Formula & Space group & Case & Method & Remark & Result \\
\hline
AgHg$_2$AlS$_4$ & I$\bar{4}$2m & Si atom occupying an Al lattice site, in the growth that favours it most & ML-r²SCAN with HSE06 band edges & further charges may be stable & formation energy with Fermi level in mid gap -0.3 eV \\
Ga$_2$Se$_3$ & Cc & Cu atom occupying a Ga lattice site & an ML model of the study of a defect (r²SCAN, against HSE06's band edges) & further charges may be stable & defect's formation energy in mid-gap, under the growth that favours it 0.4 eV \\
Na5NiO2S & P-3 & O vacancy, in the growth that favours it most & ML-r²SCAN with HSE06 band edges & further charges may be stable & formation energy with Fermi level in mid gap 1.5 eV \\
Mg$_2$HfO$_4$ & Pbam & Rh atom occupying a Hf lattice site & an ML model of the study of a defect (r²SCAN, against HSE06's band edges) & further charges may be stable & defect's formation energy in mid-gap, under the growth that favours it 0.4 eV \\
RbSi$_4$BiSe$_3$S$_7$ & C2/c & H in an interstitial position & an ML model of the study of a defect (r²SCAN+rVV10, against HSE06's band edges) & further charges may be stable & defect's formation energy in mid-gap, under the growth that favours it 1.2 eV \\
SrWO$_4$ & I4$_1$/a & F atom occupying an O lattice site, in the growth that favours it most & ML-r²SCAN with HSE06 band edges & further charges may be stable & formation energy with Fermi level in mid gap 0.6 eV \\
ordered In$_{0.5}$Al$_{1.5}$O$_3$ & P$\bar{1}$ & antisite In on the Al sublattice, in the growth that favours it most & ML-r²SCAN with HSE06 band edges & further charges may be stable & formation energy with Fermi level in mid gap 0.5 eV \\
BaS & Fm-3m & interstitial Ba, in the growth that favours it most & ML-r²SCAN+rVV10 with HSE06 band edges & further charges may be stable & formation energy with Fermi level in mid gap 1.3 eV \\
Ag$_4$CdGe$_2$S$_7$ & Cc & antisite Cd on the Ge sublattice, in the growth that favours it most & ML-r²SCAN with HSE06 band edges & further charges may be stable & formation energy with Fermi level in mid gap 1.4 eV \\
NaBa$_3$SbS$_6$ & R$\bar{3}$c & Ba vacancy, in the growth that favours it most & ML-r²SCAN+rVV10 with HSE06 band edges & further charges may be stable & formation energy with Fermi level in mid gap 1.7 eV \\
Ga$_2$GeS & I$\bar{4}$2d & Cr atom occupying a Ga lattice site & an ML model of the study of a defect (r²SCAN, against HSE06's band edges) & further charges may be stable & defect's formation energy in mid-gap, under the growth that favours it 1.7 eV \\
Ca$_3$Si$_6$PbO$_{16}$ & C2/m & Ca self-interstitial, in the growth that favours it most & ML-r²SCAN with HSE06 band edges & further charges may be stable & formation energy with Fermi level in mid gap 2.8 eV \\
AgCd3GaS5 & P1 & Ag on Cd's site, in the growth that favours it most & ML-r²SCAN with HSE06 band edges & further charges may be stable & formation energy with Fermi level in mid gap 0.3 eV \\
BaCa$_2$(PO$_4$)$_2$ & P2$_1$/c & H in an interstitial position, in the growth that favours it most & ML-r²SCAN with HSE06 band edges & further charges may be stable & formation energy with Fermi level in mid gap 1.5 eV \\
KLaW2O8 & Pbcn & Mg on La's site, in the growth that favours it most & ML-r²SCAN with HSE06 band edges & further charges may be stable & formation energy with Fermi level in mid gap 1.2 eV \\
orthorhombic BaSi$_2$O$_5$ & - & Ga atom occupying a Si lattice site, in the growth that favours it most & ML-r²SCAN with HSE06 band edges & further charges may be stable & formation energy with Fermi level in mid gap 0.8 eV \\
Cd$_3$SiO$_5$ & P4/nmm & Dy atom occupying a Cd lattice site, in the growth that favours it most & ML-r²SCAN with HSE06 band edges & further charges may be stable & formation energy with Fermi level in mid gap -1.0 eV \\
Ca2MoO4 & Pbam & interstitial O, in the growth that favours it most & ML-r²SCAN with HSE06 band edges & further charges may be stable & formation energy with Fermi level in mid gap 1.4 eV \\
Ba10Ni5Te12S3 & P21/m & Eu on Ba's site, in the growth that favours it most & ML-r²SCAN+rVV10 with HSE06 band edges & further charges may be stable & formation energy with Fermi level in mid gap 0.2 eV \\
stannite Ag$_2$CdSnS$_4$ & - & Li atom occupying a Cd lattice site, in the growth that favours it most & ML-r²SCAN+rVV10 with HSE06 band edges & further charges may be stable & formation energy with Fermi level in mid gap 0.3 eV \\
HgRh$_2$Se$_4$ & Fd$\bar{3}$m & Co atom occupying a Hg lattice site, in the growth that favours it most & ML-r²SCAN with HSE06 band edges & further charges may be stable & formation energy with Fermi level in mid gap 0.3 eV \\
KAgO & I4/mmm & Ag self-interstitial, in the growth that favours it most & ML-r²SCAN+rVV10 with HSE06 band edges & further charges may be stable & formation energy with Fermi level in mid gap 1.8 eV \\
CrCuO$_2$ & P2$_1$/m & O vacancy, in the growth that favours it most & ML-r²SCAN+rVV10 with HSE06 band edges & further charges may be stable & formation energy with Fermi level in mid gap 3.1 eV \\
CuGaSe2 & I-42d & Mg on Cu's site, in the growth that favours it most & ML-r²SCAN with HSE06 band edges & further charges may be stable & formation energy with Fermi level in mid gap 0.4 eV \\